Surrogate-model predictions

Within ML-estimated r2SCAN+rVV10, P43212 Cu2S(100) on R-3m NaInSe2(01-12) is found to have an ideal work of separation of 0.5 J/m2.
Within ML-estimated r2SCAN+rVV10, P-3m1 SrMg2As2(0001) on F-43m GaN(100) is found to have an ideal work of separation of 2.8 J/m2.
hexagonal WC(10-11) on a hexagonal Zn(0001) substrate was studied in ML-estimated r2SCAN+rVV10, where its ideal work of separation equals 2.8 J/m2.
tetragonal CoPt(100) on a B2 TiRe(111) substrate was studied in ML-estimated r2SCAN+rVV10, where its ideal work of separation equals 5.6 J/m2.
Within ML-estimated r2SCAN+rVV10, Au(001) in contact with corundum-structured Al2O3(11−20) (remark: this method failed a lab check: a work of adhesion's change between two substrates) is found to have an ideal work of separation of 0.8 J/m2.
body-centered tetragonal In(110) on a monoclinic Pd5B2(100) substrate was studied in ML-estimated r2SCAN+rVV10, where its ideal work of separation equals 2.8 J/m2.
fcc Rh(111) on a cubic ZrRh3(110) substrate was studied in ML-estimated r2SCAN+rVV10, where its ideal work of separation equals 4.4 J/m2.
P42/nmc Nb4O5(201) on P-3m1 ZrSe2(0001) was studied in ML-estimated r2SCAN+rVV10 (remark: this method failed a lab check: work of separation), where its ideal work of separation equals 0.7 J/m2.
Within ML-estimated r2SCAN+rVV10, P63/mmc Nb4AlC3(0001) on P63/mmc Ta2AlC(0001) is found to have an ideal work of separation of 6.1 J/m2.
cubic Na2S(111) on a tetragonal MgF2(100) substrate was studied in ML-estimated r2SCAN+rVV10, where its ideal work of separation equals 0.3 J/m2.
rhombohedral CdCl2(0001) on a trigonal CaMg2As2(0001) substrate was studied in ML-estimated r2SCAN+rVV10, where its ideal work of separation equals 0.3 J/m2.
Within ML-estimated r2SCAN+rVV10, I41/amd WB(001) on P21/m ZrTe3(001) is found to have an ideal work of separation of 0.9 J/m2.